Rough figures, taken from calculations and perturbed at random

| Compound | Space group | Case | Theory | Remark | Result |
|---|---|---|---|---|---|
| rutile TiO2 | - | diffusion of interstitial hydrogen, singly positive | approximate r2SCAN | The test that the top is a first-order saddle didn't settle | ΔEm ([0 0 1] direction) 0.42 eV |
| HfO2 | P21/c | Al migration by the interstitial mechanism, monoclinic, charge +3 | approximate HSE06 | - | 2D migration barrier in the (1 0 0) plane 2.3 eV |
| SnO | P4/nmm | Be migration by the interstitial mechanism, tetragonal, charge +2 | approximate r2SCAN | - | 2D migration barrier in the (0 0 1) plane 0.43 eV |